* trigonal Ca₂Ge₂O₇Rb₂ [#162]: ML-DFT (r2SCAN) mean electron effective mass 0.43 electron masses
* trigonal HfO₈Sc₂Sr₃ [#164]: ML-DFT (r2SCAN) mean electron effective mass 0.70 electron masses
* rhombohedral Cl₈Cs₅K₃ [#166]: ML-r²SCAN+rVV10 mean electron effective mass 0.43 electron masses
* tetragonal Ag₂Cl₄I₂Se [#87]: ML-r²SCAN+rVV10 mean electron effective mass 0.67 electron masses